Machine-learning estimates, not calculations

## gallium germanium telluride (0001) [R3̄m] on top of strontium bromide (110) [P4/n]
estimated r2SCAN+rVV10 results
ideal work of separation: 0.18 J m-2

## N-terminated tungsten carbide-type tantalum nitride (0001) covered by iron(110)
estimated r2SCAN+rVV10 results
remark: this method has passed no lab check, and failed one on pairs that react
ideal work of separation: 4.27 J m-2

## Ca₂ZnN₂(110) [I4/mmm] on top of yttrium oxyfluoride (0001) [R3̄m]
estimated r2SCAN+rVV10 results
ideal work of separation: 0.56 J m-2

## Ba₃W₂O₉(011̄2) [R3̄c] on top of titanium dioxide (101) [I4₁/amd]
estimated r2SCAN+rVV10 results
ideal work of separation: 0.63 J m-2

## actinium(100) [Fm3̄m] on top of molybdenum dioxide (010) [P2₁/c]
estimated r2SCAN+rVV10 results
ideal work of separation: 2.76 J m-2

## VIr₃(100) [Pm3̄m] on top of tantalum arsenide (001) [I4₁md]
estimated r2SCAN+rVV10 results
ideal work of separation: 5.84 J m-2

## ruthenium dioxide (100) [P4₂/mnm] on top of Ti₃InN(100) [Pm3̄m]
estimated r2SCAN+rVV10 results
ideal work of separation: 5.22 J m-2

## ditantalum nitride (101̄0) [P3̄1m] on top of nickel monoboride (110) [Cmcm]
estimated r2SCAN+rVV10 results
ideal work of separation: 3.7 J m-2

## Hf₂Te(001) [C2/m] on top of TiRu(111) [Pm3̄m]
estimated r2SCAN+rVV10 results
ideal work of separation: 2.49 J m-2

## Fm-3m Ca(111) on P6/mmm SrAg5(0001)
estimated r2SCAN+rVV10 results
ideal work of separation: 1.78 J m-2

## LaRu₂(100) [Fd3̄m] on top of CaGeN₂(001) [I4̄2d]
estimated r2SCAN+rVV10 results
remark: this method failed a lab check: work of separation
ideal work of separation: 2.97 J m-2

## calcium tungstate (112) covered by titanium aluminide (101)
estimated r2SCAN+rVV10 results
remark: this method failed a lab check: a work of adhesion's change between two substrates
ideal work of separation: 1.46 J m-2

## silicon(100) [Fd3̄m] on top of bismuth oxytelluride (101) [I4/mmm]
estimated r2SCAN+rVV10 results
ideal work of separation: 1.21 J m-2

## Fm-3m ZrN(100) on Pm-3m YB6(110)
estimated r2SCAN+rVV10 results
ideal work of separation: 2.32 J m-2

## FeNi(100) [P4/mmm] on top of zirconia(001) [P4₂/nmc]
estimated r2SCAN+rVV10 results
remark: this method failed a lab check: work of separation
ideal work of separation: 2.19 J m-2

## iridium oxide (100) [P4₂/mnm] on top of lanthanum phosphide (100) [Fm3̄m]
estimated r2SCAN+rVV10 results
remark: this method failed a lab check: work of separation
ideal work of separation: 2.2 J m-2